Within ML-HSE06 with spin–orbit coupling, the In0.6875Ga0.3125P/ZnSe0.5Te0.5 heterojunction on Ge(110) (remark: this method failed a lab check) is found to have a VBO (first layer relative to the second layer) of -0.18 eV. amorphous Ge29Sb6Te65 was studied in ML-r2SCAN+D3 (remark: a learned potential made the glass), where its form. energy equals 0.05 eV atom⁻¹. Within ML-r²SCAN, Au6Zn7Al3Nb4 [P4/mmm] is found to have a Drude plasma frequency of 4.14 eV. Within ML-r²SCAN, Cu3YO3(001) surface [P4/nmm] is found to have an E_surf of 0.69 J/m2. Within ML-r2SCAN+rVV10, Y17GdAs6Te18 [P1] is found to have a shear modulus μ of 28.2 GPa. GaZnON [P3m1] was studied in ML-HSEsol, where its heat of formation equals -1.10 eV atom⁻¹. Within ML-r²SCAN, PdLaSi2 [Pca2_1] is found to have an estimated bandgap of 0.00 eV. Ga5Pd3Sr2(001) surface [Ibam] was studied in ML-PBEsol, where its E_surf equals 1.03 J/m2.